Machine-learning estimates, not calculations

{"compound": "GeSe(001) with a GaP(110) overlayer", "method": "surrogate r2SCAN+rVV10", "interfacial work of separation [J m-2]": 0.49}
{"compound": "LiH(100) with a SrTl(111) overlayer", "method": "surrogate r2SCAN+rVV10", "remark": "this method failed a lab check: work of separation", "interfacial work of separation [J m-2]": 0.38}
{"compound": "Pm-3m SrHg(100) on Cmc21 BaMgF4(010)", "method": "surrogate r2SCAN+rVV10", "remark": "this method failed a lab check: work of separation", "interfacial work of separation [J m-2]": 0.67}
{"compound": "Cu(100) with a Ta₃AlC₂(0001) overlayer", "method": "surrogate r2SCAN+rVV10", "interfacial work of separation [J m-2]": 4.37}
{"compound": "RbSmS₂(101̄4) with a Mg(101̄0) overlayer", "method": "surrogate r2SCAN+rVV10", "remark": "this method failed a lab check: work of separation", "interfacial work of separation [J m-2]": 0.73}
{"compound": "MgO₂H₂(0001) with a FeAl₆(001) overlayer", "method": "surrogate r2SCAN+rVV10", "remark": "this method failed a lab check: work of separation", "interfacial work of separation [J m-2]": 0.56}
{"compound": "cubic ZnS(110) with a CrO₂(100) overlayer", "method": "surrogate r2SCAN+rVV10", "remark": "this method failed a lab check: work of separation", "interfacial work of separation [J m-2]": 0.46}
{"compound": "CaCd₂As₂(0001) with a trigonal La₂O₃(0001) overlayer", "method": "surrogate r2SCAN+rVV10", "interfacial work of separation [J m-2]": 0.52}
{"compound": "AlInP₂(001) [zincblende (100)] with a Ba₂Nb₅O₉(001) overlayer", "method": "surrogate r2SCAN+rVV10", "remark": "this method failed a lab check: work of separation", "interfacial work of separation [J m-2]": 1.3}
{"compound": "P21/m Pt6Si5(001) on R-3m RbDyO2(0001)", "method": "surrogate r2SCAN+rVV10", "remark": "this method failed a lab check: work of separation", "interfacial work of separation [J m-2]": 0.7}
{"compound": "I-42m Cu2ZnSiTe4(110) on Immm RbO(001)", "method": "surrogate r2SCAN+rVV10", "interfacial work of separation [J m-2]": 0.38}
{"compound": "Fm-3m HoN(100) on P42/mnm MgF2(100)", "method": "surrogate r2SCAN+rVV10", "interfacial work of separation [J m-2]": 0.5}